formula, symmetry, case, method, remark, result
Mg₂SiO₄, P1, "Oᵢ, in the growth limit that most favours this defect", ML-r2SCAN with HSE06 band edges, further charges may be stable, formation energy with Fermi level in mid gap 2.3 eV
Ru(0001) on Sb2O3(100) (valentinite structure), -, -, ML-r2SCAN+rVV10 with HSE06 band edges, -, electron barrier 1.2 eV
LaInSb₂(201), Pnma, -, ML-DFT (r2SCAN), -, work function 3.9 eV
Tb₂MgNi₂Cd₂, Cmmm, -, ML-DFT (r2SCAN), -, formation energy -0.3 eV per atom
ordered Sr₀.₂₅Ca₀.₇₅Te, Pm-3m, "Te_Ca, in the growth limit that most favours this defect", ML-r2SCAN with HSE06 band edges, further charges may be stable, formation energy with Fermi level in mid gap 1.8 eV
Al₂₁As₃₂Te₃₅Se₁₂ glass (at.%), -, -, ML-r2SCAN with HSE06's shift, a learned potential made the glass; this method failed a lab check, estimated Tauc gap 1.1 eV
Au (111)/Mg₂NF (001) Schottky contact, -, -, ML-r2SCAN+rVV10 with HSE06 band edges, this method failed a lab check, electron barrier 2.3 eV
"Ag₃Sn (100)/Pt₅Se₄ (10-2) interface, lattice match 2", -, -, ML-r2SCAN+rVV10, this method failed a lab check, work of separation 1.4 J/m²
CdInAsTe(11-20), R3m, -, ML-r2SCAN+rVV10, -, ionization potential 5.3 eV
Zr₀.₄₈Si₀.₂₄Lu₀.₁₆Mg₀.₁₂O₁.₀₆N₀.₅ glass, -, -, ML-r2SCAN+rVV10, a learned potential made the glass, density 5.4 g/cm³
"GaAs₁₋ₓSbₓ (x = 0.6875)/MgSe interface, coherently strained to (001)-oriented GaAs", -, -, ML-HSE06 + SOC, this method failed a lab check, hole barrier from the first layer into the second 2.5 eV
P63/mmc Ti(0001) on Pnma CaTiO3(010), -, -, ML-r2SCAN+rVV10, this method failed a lab check, work of separation 3.2 J/m²
Cu₂In₂Sn(103), I4/mmm, -, ML-DFT (r2SCAN), -, work function 4.2 eV
Zr₀.₅₃Al₀.₄₇O₀.₉N₀.₅₈ glass, -, -, ML-r2SCAN+rVV10, a learned potential made the glass, density 4.6 g/cm³
Mg₅CdTe₆Se₃(111), C2/m, from the bulk band edges, ML-DFT (r2SCAN), -, ionization potential 5.3 eV
ordered Zr₀.₅Ti₀.₅Cu, P4/mmm, "interchange of one Cu atom and one Zr atom, charge: 0", ML-DFT (r2SCAN), -, energy to exchange two nearby atoms 1.2 eV
1L-MoSSe (S side down)/NiTe₂ interface, -, -, ML-r2SCAN+rVV10, -, unrelaxed work of separation 0.3 J/m²
Sc₂C (01-11)/Sr₃BiN (110) interface, -, -, ML-r2SCAN+rVV10, this method failed a lab check, work of separation 0.8 J/m²
Ru/α-Ga₂O₃ (11-20), -, -, ML-r2SCAN with HSE06 band edges, this method failed a lab check, electron barrier 1.1 eV
Mg6BeB2, P31m, -, ML-DFT (r2SCAN), -, estimated band gap 0.0 eV
Rb₃Ce₂YSe₆, C2/m, -, ML-r2SCAN and r2SCAN+rVV10, -, electronic permittivity 4.6
BiGa₂O₅, Pm, -, ML-DFT (r2SCAN), -, mean electron effective mass 0.9 electron masses
"BaO–MgO–La₂O₃ glass (88.3 mol% BaO, 10.2 mol% MgO, 1.5 mol% La₂O₃)", -, -, ML-r2SCAN+rVV10, a learned potential made the glass, density 5.4 g/cm³
Mg₄₆Te₁₉Se₃₅ glass (at.%), -, -, ML-DFT (r2SCAN), a learned potential made the glass, static dielectric constant 12
YMo2Si2C, P4/mmm, -, ML-DFT (r2SCAN), -, estimated band gap 0.0 eV
ordered AgAlTe₁.₅Se₀.₅, C2, "Cl_Se, in the growth limit that most favours this defect", ML-r2SCAN+rVV10 with HSE06 band edges, further charges may be stable, formation energy with Fermi level in mid gap 1.5 eV
1L-GeSe/Hf (0001) interface, -, -, ML-r2SCAN+rVV10, -, unrelaxed work of separation 4.5 J/m²
Ba₂PbB₆O₁₂, R-3, -, ML-DFT (r2SCAN), -, estimated band gap 4.6 eV
"SiO₂–Ta₂O₅–TiO₂ glass (59.5 mol% SiO₂, 26.6 mol% Ta₂O₅, 13.9 mol% TiO₂)", -, -, ML-DFT (r2SCAN), a learned potential made the glass, formation energy -2.9 eV/atom
C14H6Se4, C2/c, -, ML-r2SCAN+rVV10, -, mean electron effective mass 2.6 electron masses
PdIn₃Sn, C2/m, -, ML-hybrid DFT (HSE06), -, estimated band gap 0.0 eV
Sr₂PtSnO₆, P-62m, -, ML-DFT (r2SCAN), without LO-TO splitting, highest zone-center phonon frequency 706 cm⁻¹